Within ML-r²SCAN, Cu at infinite dilution in iridium [Fm-3m] is found to have a heat of solution ΔH_sol from the pure element of 0.48 eV. Zr at infinite dilution in gold [Fm-3m] was studied in ML-r²SCAN, where its heat of solution ΔH_sol from the pure element equals -1.84 eV. Cu at infinite dilution in elemental tin [I4_1/amd] was studied in ML-r²SCAN, where its heat of solution ΔH_sol from the pure element equals 0.75 eV. Within ML-r²SCAN, Ti at infinite dilution in aluminium [Fm-3m] is found to have a heat of solution ΔH_sol from the pure element of -1.15 eV. A dilute Ni solute in Sc [I-43m] was studied in ML-r²SCAN, where its heat of solution ΔH_sol from the pure element equals -0.10 eV. Within ML-r²SCAN+rVV10, Fe at infinite dilution in carbon [P6_3/mmc] is found to have a heat of solution ΔH_sol from the pure element of 5.31 eV. Within ML-r²SCAN, Zr at infinite dilution in titanium [P6/mmm] is found to have a heat of solution ΔH_sol from the pure element of 0.29 eV. Within ML-r²SCAN, a dilute Fe solute in Ru [Fm-3m] is found to have a heat of solution ΔH_sol from the pure element of 0.23 eV. Sb at infinite dilution in fcc elemental rhodium was studied in ML-r²SCAN, where its heat of solution ΔH_sol from the pure element equals -0.50 eV. Within ML-r²SCAN, Y at infinite dilution in lanthanum metal [P6_3/mmc] is found to have a heat of solution ΔH_sol from the pure element of 0.16 eV. Y at infinite dilution in elemental antimony [I4_1/amd] was studied in ML-r²SCAN, where its heat of solution ΔH_sol from the pure element equals -1.75 eV. P at infinite dilution in bcc elemental chromium was studied in ML-r²SCAN, where its heat of solution ΔH_sol from the pure element equals -0.10 eV. Within ML-r²SCAN, Al at infinite dilution in elemental manganese [Im-3m] is found to have a heat of solution ΔH_sol from the pure element of -0.74 eV.